These calculated values have been blurred a little, so none is exact

approximate HSE06 predicts that a single Ta atom replacing Hf as a nearest neighbour of a single Si atom replacing Hf in monoclinic HfO2 (remark: some electrons of Si_Hf–Ta_Hf(-2) may be the host's own) has a thermodynamic charge transition level (-1/-2) from the valence band of 5.12 eV.
approximate HSE06 predicts that a nearest-neighbor pair of a vacancy on the Ga site and a Mn_Ga substitution in hexagonal GaN has a E(-1/-2) − E_VBM of 1.95 eV.
approximate HSE06 gives the La_Zr-Sc_Hf pair in Hf0.5Zr0.5O2 in hafnia's polar orthorhombic form, with Hf and Zr in alternate (001) planes (remark: the host may rearrange around La_Zr–Sc_Hf(+2); the host may rearrange around La_Zr(+1); the host may rearrange around Sc_Hf(+1)) a binding energy (positive if they attract) (La_Zr(+1) + Sc_Hf(+1) → La_Zr–Sc_Hf(+2)) of 1.12 eV.
approximate HSE06 gives interstitial Ar atoms, q = 0 in SiC (3C) a rate-limiting migration barrier (in all three dimensions) of 1.71 eV.
approximate HSE06 predicts that one Mg atom in place of a host Al atom next to an empty Al lattice site in wurtzite AlN (remark: Mg_Al–v_Al(+2) can rearrange into a lower defect; the host may rearrange around Mg_Al–v_Al(+2); Mg_Al–v_Al can rearrange into a lower defect) has a +2/0 level, VBM-referenced of 0.87 eV.
approximate HSE06 gives the Sc_Zr substitutional defect adjacent to the Ga_Zr substitutional defect in m-ZrO2 a Fermi-level-dependent binding energy at mid-gap of -0.34 eV.
approximate HSE06 predicts that the S_O-Sn_Si complex in low quartz (SiO2) (remark: S_O–Sn_Si(+3) may not be converged) has a transition level above valence band (+3/+1) of 1.09 eV.
approximate HSE06 predicts that Al at a site normally held by Zn immediately neighbouring the Li_Zn substitutional defect in cubic ZnSe has a binding energy when E_F lies at mid-gap of 0.54 eV.